ML-r2SCAN + SOC predicts that BaPbZr2O6 (#2) has a valence spin splitting of 0.0 meV.